GaRhCl₆ (C2), Te substitutional on Cl (Te_Cl) / ML-r2SCAN+rVV10 with HSE06 band edges (remark: further charges may be stable) / transition level above valence band (+1/0) 1.08 eV